Surrogate-model predictions for materials that may not exist (not simulated directly).

Formula, Symmetry, System, Functional, Remark, Result
hcp osmium, -, dilute limit of Cr doping, ML-DFT (r2SCAN), -, heat of solution from its element 0.21 eV
FeMoNiTa, "Pmmm, #47", -, ML-DFT (r2SCAN), -, shear modulus 83 GPa
Bi(0001) on Sr-ended SrZrO3(101) (orthorhombic perovskite structure), -, -, ML-r2SCAN+rVV10, this method failed a lab check, work of separation 0.37 J/m²
ScAl3N4(010) [wurtzite (11-20)] grown on Al4C3(0001), -, -, ML-r2SCAN+rVV10 with HSE06 band edges, -, valence offset (film less substrate) -1.46 eV
"InPSb (Sb content 18.75%)/InAs heterojunction, strained to InAs0.375Sb0.625 (001)", -, -, ML-HSE06 + SOC, this method failed a lab check, hole barrier from the first layer into the second 0.01 eV
Sr8MgAu2, C2/m, -, ML-DFT (r2SCAN), -, plasma frequency 2.07 eV
Cd4Se3Te, "P-43m, #215", "K incorporated on the Cd sublattice, at the chemical potential limit most favorable to the defect", ML-r2SCAN+rVV10 with HSE06 band edges, further charges may be stable, formation energy with Fermi level in mid gap 1.75 eV
chromium (Cr), "Im-3m, #229", dilute limit of Ta doping, ML-DFT (r2SCAN), -, heat of solution from its element 0.64 eV
"AuCo/a-HfO2 interface, interfacial oxygen 4.5 nm⁻²", -, -, ML-DFT (r2SCAN), a learned potential made the glass, unrelaxed work of separation 2.39 J/m²
NaLa2Fe2Cu3O10, P21, -, ML-r2SCAN+U, -, energy of formation -1.97 eV/atom
SSb (100) surface, "Pbcn, #60", -, ML-r2SCAN+rVV10, -, ionization energy 5.17 eV
K2Be5As4, Cmcm, (001) surface, ML-DFT (r2SCAN), -, surface energy 0.48 J/m2
C21H12Se3NO3, "P-1, #2", -, ML-r2SCAN+rVV10, -, energy of formation -0.03 eV/atom
Ni4Mo3IrF24, P-1, -, ML-r2SCAN+U, without LO-TO splitting, top optical phonon 674 cm-1
Al(111) in contact with LiYF4(101), -, -, ML-r2SCAN+rVV10 with HSE06 band edges, -, electron barrier 3.21 eV
ML ZrS3 in contact with Ag(111), -, -, ML-r2SCAN+rVV10 with HSE06 band edges, this method failed a lab check, electron barrier 0.04 eV